Machine-learning estimates, not calculations

Compound & Functional & Remark & Work of separation per unit area [J/m²] \\
\hline
InGaSb$_{2}$(100) [zincblende (110)] with a Zr$_{2}$Si(001) overlayer & surrogate r2SCAN+rVV10 & this method failed a lab check: work of separation & 2.3 \\